La1 Pd2 (Fd3̄m) by ML-r2SCAN -> energy of formation -0.80 eV/atom
SnTe(100) covered by KI(110) by ML-r2SCAN+rVV10 (remark: this method failed a lab check) -> work of separation 0.32 J/m²
amorphous Ni93B7 oxynitride with 41% N by ML-r2SCAN+rVV10 (remark: a learned potential made the glass) -> density 5.62 g/cm³
amorphous 57.1SiO₂-9.9B₂O₃-17.6TiO₂-15.4SrO (mol%) by ML-r2SCAN (remark: a learned potential made the glass) -> static dielectric constant 6.79
Zr3Au on ZnTe(110) by ML-r2SCAN -> interface energy 0.21 J/m²
Cs2 S5 Th2 (Cmce) by ML-HSE06 -> estimated band gap 2.10 eV
Mn3 Pd4 (I4/mmm) by ML-r2SCAN+rVV10 -> mean linear thermal expansion at 300 K 12.4 ppm/K
Ta4V3B4C4 (Immm), (010) surface by ML-RPBE -> adsorption energy of CO by RPBE -1.18 eV
LuSi/CdSe(0001) contact by ML-r2SCAN -> interface energy -1.22 J/m²
Fm-3m Au(111) on P63mc AlN(11-20) by ML-r2SCAN+rVV10 with HSE06 band edges (remark: this method failed a lab check) -> electron barrier 3.14 eV
Al1 F6 Y1 (R3̄m) by ML-r2SCAN -> bulk modulus 106 GPa
Bi1 H1 O6 Se2 (Cc), Sn_Bi defect by ML-DD-RSH-CAM (remark: further charges may be stable) -> transition level above valence band (0/-1) 3.03 eV